Machine-learning estimates, not calculations

Q: What does ML-estimated HSE give for a Ca substitutional on Hf adjacent to a Ga substitutional on Zr in ordered Hf0.5Zr0.5O2 (Pc) (an ordered alloy)?
A: The binding energy Eb (> 0 is attractive) for Ca(Hf)^0 + Ga(Zr)^-1 -> (Ca(Hf)–Ga(Zr))^-1 is 0.85 eV.

Task: estimate the estimated HSE result for an Al substitutional on Ge adjacent to an interstitial K atom in hexagonal GeO2.
Answer: binding energy Eb (> 0 is attractive) for Fermi level at the conduction band minimum -0.13 eV

Q: What does ML-predicted HSE give for a La substitutional on Zr adjacent to an interstitial N atom in monoclinic ZrO2?
A: The binding energy Eb (> 0 is attractive) for La(Zr)^0 + N(i)^+3 -> (La(Zr)–N(i))^+3 is 0.8 eV.

Q: What does ML-HSE give for a B substitutional on Si adjacent to an In substitutional on C in 4H-SiC?
A: The binding energy Eb (> 0 is attractive) for B(Si)^-1 + In(C)^-1 -> (B(Si)–In(C))^-2 is 0.44 eV.

Task: estimate the ML-HSE result for Ag on Ga's site next to interstitial H in InGaZnO4 (P2/m) (an ordered alloy).
Answer: binding energy Eb (> 0 is attractive) for Fermi level in the middle of the gap 1.31 eV

Q: What does estimated HSE give for P on O's site next to Si on In's site in bixbyite In2O3 (Ia-3)?
A: The binding energy Eb (> 0 is attractive) for Fermi level at the conduction band minimum is 1.24 eV.

Q: What does ML-predicted HSE give for C on Si's site next to Pd on Si's site in diamond cubic Si (Fd-3m)?
A: The binding energy Eb (> 0 is attractive) for neutral pair from neutral constituents is 0.62 eV.

Q: What does surrogate HSE give for a Be substitutional on Al adjacent to a Hf substitutional on Al in sapphire (Al2O3)?
A: The binding energy Eb (> 0 is attractive) for Fermi level at the valence band maximum is -0.32 eV.

Q: What does ML-estimated HSE give for a Ge substitutional on W adjacent to an interstitial Na atom in 2H-WS2 (P6_3/mmc)?
A: The binding energy Eb (> 0 is attractive) for neutral pair from neutral constituents is 1.82 eV.

Q: What does ML-predicted HSE give for a Nb substitutional on Mg adjacent to a Ti substitutional on Mg in MgO?
A: The binding energy Eb (> 0 is attractive) for Nb(Mg)^+2 + Ti(Mg)^+1 -> (Nb(Mg)–Ti(Mg))^+3 is -0.61 eV.

Q: What does ML-HSE give for Sn on Ge's site next to Zn on Ge's site in diamond-cubic Ge (Fd-3m)?
A: The binding energy Eb (> 0 is attractive) for neutral pair from neutral constituents is 0.1 eV.

Q: What does estimated HSE give for a La substitutional on Ga adjacent to a Ti substitutional on Ga in beta-Ga2O3?
A: The binding energy Eb (> 0 is attractive) for La(Ga)^+1 + Ti(Ga)^+1 -> (La(Ga)–Ti(Ga))^+2 is -0.04 eV.

Task: estimate the ML-predicted HSE result for a Cl substitutional on P adjacent to a Se substitutional on P in GaP.
Answer: binding energy Eb (> 0 is attractive) for Fermi level at the conduction band minimum 0.28 eV

Task: estimate the ML-estimated HSE result for an Y substitutional on Hf adjacent to an O self-interstitial in monoclinic HfO2 (P2_1/c).
Answer: binding energy Eb (> 0 is attractive) for Fermi level at the host's own trapped hole's level 0.57 eV

Q: What does ML-estimated HSE give for a Sb substitutional on Cu adjacent to a Cu-site vacancy in cuprite Cu2O?
A: The binding energy Eb (> 0 is attractive) for Fermi level at the valence band maximum is 1.09 eV.

Q: What does ML-predicted HSE give for Ta on Mo's site next to Ta on Mo's site in 2H-MoS2 (P63/mmc)?
A: The binding energy Eb (> 0 is attractive) for Ta(Mo)^-1 + Ta(Mo)^-1 -> (Ta(Mo)–Ta(Mo))^-2 is -0.54 eV.